Approximate values: calculated results with some random noise added.

Result for the complex formed by a substitutional gallium impurity at the aluminum site and a substitutional fluorine impurity at the oxygen site in θ-alumina, approximate DFT-r2SCAN level, transition level above valence band (+1/-1): about 4.53 eV.
Approximate DFT-HSE06 | the complex formed by an oxygen self-interstitial and a substitutional silicon impurity at the aluminum site in α-alumina | transition level above valence band (+2/+1) | 0.9 eV
Based on approximate PBE0, the transition level above valence band (+3/+1) for the complex formed by a substitutional nitrogen impurity at the oxygen site and a substitutional fluorine impurity at the oxygen site in IGZO (P2/m, modeled as an ordered alloy) is estimated at 1.13 eV.
If you need the transition level above valence band (+2/0) for the complex formed by hydrogen in an interstitial position and a substitutional oxygen impurity at the phosphorus site in gallium phosphide, approximate DFT-r2SCAN gives -0.08 eV.
Result for the complex formed by a substitutional magnesium impurity at the boron site and a substitutional carbon impurity at the boron site in boron nitride (F-43m), approximate DFT-r2SCAN level, transition level above valence band (0/-2): 5.19 eV.
Approximate PBE0 transition level above valence band (+4/+3) for N on O's site next to Zn on In's site in bixbyite In2O3 (Ia-3): 0.94 eV.
Entry for the complex formed by a substitutional phosphorus impurity at the silicon site and a substitutional phosphorus impurity at the silicon site in disilicon dinitride oxide (Cmc21) (remark: some electrons of P_Si–P_Si(-4) may be the host's own; P_Si–P_Si(-4) may not be converged): approximate DFT-r2SCAN transition level above valence band (-2/-4) = about 5.5 eV.
Question: For a substitutional fluorine impurity at the oxygen site in ordered Hf0.5Zr0.5O2 (Pc, modeled as an ordered alloy), what is the transition level above valence band (+1/0) in approximate PBE0? Answer: about 5.92 eV.
The approximate DFT-r2SCAN value of the transition level above valence band (+1/0) for the complex formed by a substitutional yttrium impurity at the hafnium site and a substitutional tantalum impurity at the hafnium site in ferroelectric orthorhombic hafnium oxide is -0.6 eV.
Turning to the complex formed by hydrogen in an interstitial position and a missing oxygen atom in rutile germanium dioxide (P42/mnm) (remark: the atom fills the vacancy; at or just beyond a band edge in HSE06), the approximate DFT-HSE06 transition level above valence band (+1/-1) amounts to 4.27 eV.
Approximate DFT-HSE06 predicts the transition level above valence band (+1/0) for the complex formed by a substitutional fluorine impurity at the oxygen site and a substitutional aluminum impurity at the yttrium site in cubic yttrium oxide to be about 5.38 eV.
System: the complex formed by a substitutional titanium impurity at the zirconium site and a substitutional magnesium impurity at the zirconium site in monoclinic zirconia (remark: the host may rearrange around Mg_Zr–Ti_Zr(+1)); functional: approximate DFT-HSE06; transition level above valence band (+1/0): 0.2 eV.
Question: For the complex formed by a substitutional calcium impurity at the hafnium site and a substitutional carbon impurity at the oxygen site in monoclinic hafnium oxide (P21/c) (remark: the host may rearrange around C_O–Ca_Hf(+1)), what is the transition level above valence band (+2/+1) in approximate DFT-r2SCAN? Answer: 2.62 eV.
Based on approximate DFT-r2SCAN, the transition level above valence band (+2/+1) for the complex formed by a substitutional silicon impurity at the gallium site and a substitutional nitrogen impurity at the oxygen site in beta-gallium oxide is estimated at about -0.27 eV.
[approximate PBE0] The transition level above valence band (0/-1) for a substitutional fluorine impurity at the oxygen site in baddeleyite-type hafnium oxide is 5.98 eV.
The short answer is that the approximate DFT-r2SCAN transition level above valence band (-3/-4) for a silicon–oxygen divacancy in sinoite (disilicon dinitride oxide) (remark: v_O–v_Si(-3) may not be converged; v_O–v_Si(-4) may not be converged) is 5.16 eV.
